Q: What does ML-r2SCAN+rVV10, without spin-orbit coupling, averaged at 300 K, over all directions give for orthorhombic SrSbO2Br (Cmcm)?
A: The mean hole mass is 2.38 mₑ.

Q: What does ML-r2SCAN+rVV10 give for triclinic C12H22CoN4O6 (P-1)?
A: The hole mass is 24.0 m_e.

Q: What does ML-DFT (r2SCAN) give for Ac2BiIrO8 (P-4m2)?
A: The hole mass is 7.6 m_e.

Task: estimate the ML-DFT (r2SCAN) result for Ba3TiTa4O15 (Pc).
Answer: hole mass 3.5 m_e

Task: estimate the ML-DFT (r2SCAN) result for monoclinic CsUO3F (P21/m).
Answer: hole mass 6.5 m_e

Q: What does ML-r2SCAN+rVV10 give for monoclinic C12H8MoN2O4Zn (P21/m)?
A: The hole mass is 5.4 m_e.

Task: estimate the ML-DFT (r2SCAN) result for cubic Mg3NiO4 (Pm-3m).
Answer: hole mass 1.75 m_e

Q: What does ML-r2SCAN+rVV10 give for monoclinic Rb2NaPaS4 (P2/m)?
A: The hole mass is 1.69 m_e.

Q: What does ML-DFT (r2SCAN) give for K2TcOCl5 (Pnma)?
A: The hole mass is 10.9 m_e.

Q: What does ML-r2SCAN+rVV10 give for orthorhombic Bi2Te2S (Pnma)?
A: The hole mass is 0.58 m_e.

Q: What does ML-r2SCAN+rVV10 give for monoclinic KRbZn2Te2Se (P21/c)?
A: The hole mass is 0.86 m_e.

Task: estimate the ML-r2SCAN+rVV10 result for GeLuAgSe2S (Cmcm).
Answer: hole mass 0.63 m_e

Q: What does ML-DFT (r2SCAN) give for tetragonal LiVCl2F4 (I4/mmm)?
A: The hole mass is 1.93 m_e.

Q: What does ML-r2SCAN+rVV10 give for C7H5I2O2Re (C2/m)?
A: The hole mass is 5.4 m_e.

Task: estimate the ML model of a calculation of effective masses (r2SCAN on HSE06's structure, without spin-orbit coupling) result for tetragonal BaPd2S3 (P41212).
Answer: mean hole mass 1.66 mₑ

Task: estimate the ML-r2SCAN+rVV10 result for rhombohedral LiNdTe2 (R-3m).
Answer: hole mass 0.60 m_e